Calculated results with some random noise added

Q: What does approximate DFT-HSE06 give for a complex of a N-on-O substitution and a S-on-O substitution in monoclinic hafnium oxide (remark: a level of N_O–S_O may be missing)?
A: The binding energy (positive if they attract) (N_O(-1) + S_O(+2) → N_O–S_O(+1)) is 1.78 eV.

Task: estimate the approximate DFT-HSE06 result for a complex of a Mg-on-Si substitution and a P-on-Si substitution in 4H-silicon carbide.
Answer: binding energy (positive if they attract) (Mg_Si(-1) + P_Si(+1) → Mg_Si–P_Si(0)) 0.66 eV

Task: estimate the approximate DFT-HSE06 result for Se on S's site next to a vacancy of Mo in 2H-MoS2 (P63/mmc).
Answer: binding energy (positive if they attract) (Se_S(0) + v_Mo(0) → Se_S–v_Mo(0)) 0.15 eV

Task: estimate the approximate DFT-HSE06 result for Al on Si's site next to Mg on Si's site in beta-Si3N4 (P63/m).
Answer: binding energy (positive if they attract) (Al_Si(-1) + Mg_Si(-2) → Al_Si–Mg_Si(-3)) -1.83 eV

Q: What does approximate DFT-HSE06 give for a complex of a Zr-on-Y substitution and the O vacancy in cubic yttrium oxide (Ia-3)?
A: The binding energy (positive if they attract) (Zr_Y(+1) + v_O(0) → Zr_Y–v_O(+1)) is 0.28 eV.

Q: What does approximate DFT-HSE06 give for a complex of a C-on-N substitution and the Ga vacancy in wurtzite gallium nitride (remark: C_N–v_Ga(0) can rearrange into a lower defect; C_N–v_Ga can rearrange into a lower defect)?
A: The binding energy (positive if they attract) (C_N(0) + v_Ga(0) → C_N–v_Ga(0)) is 3.07 eV.

Q: What does approximate DFT-HSE06 give for Hf on La's site next to Hf on La's site in hexagonal La2O3 (P-3m1)?
A: The binding energy (positive if they attract) (Fermi level at mid-gap) is 0.31 eV.

Q: What does approximate DFT-HSE06 give for Al on Zn's site next to Cl on Se's site in zinc-blende ZnSe (F-43m)?
A: The binding energy (positive if they attract) (Al_Zn(+1) + Cl_Se(+1) → Al_Zn–Cl_Se(+2)) is -0.44 eV.

Task: estimate the approximate DFT-HSE06 result for a complex of a P-on-Si substitution and a P-on-Si substitution in quartz (silica) (P3_221) (remark: the host may rearrange around P_Si–P_Si(-2)).
Answer: binding energy (positive if they attract) (Fermi level at the conduction band's bottom) 0.4 eV

Q: What does approximate DFT-HSE06 give for Te on Sb's site next to interstitial H in zinc-blende GaSb (F-43m) (remark: the host may rearrange around Te_Sb–H_i(0); the host may rearrange around H_i(-1))?
A: The binding energy (positive if they attract) (Te_Sb(+1) + H_i(-1) → Te_Sb–H_i(0)) is 0.16 eV.

Q: What does approximate DFT-HSE06 give for a complex of the vacancy and interstitial Li in silicon-I (remark: the atom fills the vacancy)?
A: The binding energy (positive if they attract) (between neutral defects) is 1.79 eV.

Task: estimate the approximate DFT-HSE06 result for a complex of a C-on-O substitution and a Mg-on-In substitution in cubic indium oxide (remark: C_O–Mg_In(+3) has rearranged away from the named sites; the host may rearrange around C_O(+4)).
Answer: binding energy (positive if they attract) (C_O(+4) + Mg_In(-1) → C_O–Mg_In(+3)) 1.91 eV

Q: What does approximate DFT-HSE06 give for a complex of a Cu-on-Ga substitution and the As vacancy in zinc blende gallium arsenide (F-43m) (remark: v_As can rearrange into a lower defect)?
A: The binding energy (positive if they attract) (Cu_Ga(0) + v_As(+1) → Cu_Ga–v_As(+1)) is 1.79 eV.

Task: estimate the approximate DFT-HSE06 result for a complex of a P-on-Si substitution and the Si vacancy in zircon (ZrSiO4) (remark: the host may rearrange around P_Si–v_Si(+2); P_Si–v_Si can rearrange into a lower defect; a lower state of P_Si–v_Si(+2) may be missing; v_Si(0) can rearrange into a lower defect; the host may rearrange around v_Si(0); v_Si can rearrange into a lower defect).
Answer: binding energy (positive if they attract) (P_Si(+1) + v_Si(0) + h⁺ → P_Si–v_Si(+2)) 1.07 eV

Q: What does approximate DFT-HSE06 give for a complex of a Mg-on-Zr substitution and an Y-on-Zr substitution in m-zirconia?
A: The binding energy (positive if they attract) (between neutral defects) is 1.64 eV.

Task: estimate the approximate DFT-HSE06 result for a complex of a Ca-on-Ga substitution and a N-on-O substitution in β-gallium oxide.
Answer: binding energy (positive if they attract) (Ca_Ga(-1) + N_O(0) → Ca_Ga–N_O(-1)) -0.06 eV

Task: estimate the approximate DFT-HSE06 result for a complex of a C-on-O substitution and a Ta-on-Hf substitution in HZO (Pc) (alloy with ordered site occupancy).
Answer: binding energy (positive if they attract) (C_O(-2) + Ta_Hf(-1) → C_O–Ta_Hf(-3)) 0.75 eV

Task: estimate the approximate DFT-HSE06 result for an oxygen divacancy in wurtzite beryllium oxide (P6_3mc) (remark: v_O–v_O(+4) may not be converged).
Answer: binding energy (positive if they attract) (Fermi level at the valence band's top) -2.59 eV

Q: What does approximate DFT-HSE06 give for a complex of an As-on-Si substitution and interstitial F in zinc blende SiGe (F-43m) (alloy with ordered site occupancy) (remark: F_i can rearrange into a lower defect)?
A: The binding energy (positive if they attract) (As_Si(+1) + F_i(-1) → As_Si–F_i(0)) is 0.83 eV.

Q: What does approximate DFT-HSE06 give for a complex of an O-on-Se substitution and interstitial H in 2H-tungsten diselenide?
A: The binding energy (positive if they attract) (O_Se(0) + H_i(0) + e⁻ → O_Se–H_i(-1)) is 0.17 eV.

Q: What does approximate DFT-HSE06 give for Zr on Sc's site next to a vacancy of Sc in cubic Sc2O3 (Ia-3)?
A: The binding energy (positive if they attract) (between neutral defects) is 3.81 eV.

Q: What does approximate DFT-HSE06 give for Al on Ga's site next to Hf on In's site in InGaZnO4 (P2/m) (an ordered alloy)?
A: The binding energy (positive if they attract) (between neutral defects) is 0.09 eV.

Q: What does approximate DFT-HSE06 give for a complex of a Ca-on-Al substitution and a Sc-on-Al substitution in wurtzite aluminum nitride (P6_3mc)?
A: The binding energy (positive if they attract) (Ca_Al(-1) + Sc_Al(0) → Ca_Al–Sc_Al(-1)) is 0.1 eV.

Q: What does approximate DFT-HSE06 give for Sc on Ti's site next to interstitial H in tetragonal SrTiO3 (I4/mcm) (remark: sensitive to the host's soft mode; the perfect host can distort, which the reference lacks)?
A: The binding energy (positive if they attract) (between neutral defects) is 3.42 eV.

Q: What does approximate DFT-HSE06 give for a complex of a Nb-on-W substitution and interstitial H in tungstenite (tungsten disulfide) (P6_3/mmc)?
A: The binding energy (positive if they attract) (Fermi level at the conduction band's bottom) is 0.01 eV.

Q: What does approximate DFT-HSE06 give for a complex of an O-on-P substitution and a Si-on-Ga substitution in zinc blende gallium phosphide?
A: The binding energy (positive if they attract) (O_P(+1) + Si_Ga(+1) → O_P–Si_Ga(+2)) is -0.3 eV.

Q: What does approximate DFT-HSE06 give for O on As's site next to a vacancy of Al in zinc-blende AlAs (F-43m) (remark: v_Al can rearrange into a lower defect)?
A: The binding energy (positive if they attract) (O_As(+1) + v_Al(-2) → O_As–v_Al(-1)) is 2.48 eV.

Task: estimate the approximate DFT-HSE06 result for a complex of a F-on-O substitution and a N-on-O substitution in rutile tin dioxide (remark: F_O–N_O(+5) may not be converged; the host may rearrange around F_O–N_O(+5); N_O(+4) may not be converged; the host may rearrange around N_O(+4)).
Answer: binding energy (positive if they attract) (F_O(+1) + N_O(+4) → F_O–N_O(+5)) -1.02 eV

Task: estimate the approximate DFT-HSE06 result for a complex of a Hf-on-Ge substitution and an Y-on-Ge substitution in α-quartz germanium dioxide (P3_121) (remark: the host may rearrange around Hf_Ge–Y_Ge(+2); Y_Ge can rearrange into a lower defect; the host may rearrange around Y_Ge(+2); a lower state of Y_Ge(+2) may be missing).
Answer: binding energy (positive if they attract) (Fermi level at the host's own trapped hole's level) 0.24 eV

Task: estimate the approximate DFT-HSE06 result for a complex of a Mg-on-Al substitution and a N-on-O substitution in α-alumina (remark: Mg_Al–N_O(+4) can rearrange into a lower defect; Mg_Al–N_O(+4) may not be converged).
Answer: binding energy (positive if they attract) (Mg_Al(+1) + N_O(+3) → Mg_Al–N_O(+4)) 1.96 eV

Task: estimate the approximate DFT-HSE06 result for Ga on Zn's site next to In on Zn's site in wurtzite ZnO (P63mc).
Answer: binding energy (positive if they attract) (Fermi level at the valence band's top) -0.56 eV

Q: What does approximate DFT-HSE06 give for a complex of a Li-on-Mg substitution and interstitial H in periclase (magnesium oxide)?
A: The binding energy (positive if they attract) (Li_Mg(-1) + H_i(+1) → Li_Mg–H_i(0)) is 1.59 eV.